{"compound": "Ta4W4InSe", "space_group": "I4mm", "system": "(112) surface", "method": "an ML model of the study of adsorption in HSE06 (starting from r²SCAN's structures)", "HSE06 ΔE_ads(C) [eV]": 1.0}
{"compound": "Pt3Sn (111)/LaInO3 (010) (orthorhombic perovskite structure)", "method": "ML-r²SCAN+rVV10 with HSE06 band edges", "electron injection barrier [eV]": 2.4}